Rough figures, taken from calculations and perturbed at random

At the approximate HSE06 level, the S-on-O substitution with Ca substituting for Hf as its nearest neighbour in monoclinic HfO2 shows a fixed-charge binding energy for Ca_Hf(-2) + S_O(0) → Ca_Hf–S_O(-2) of 0.4 eV.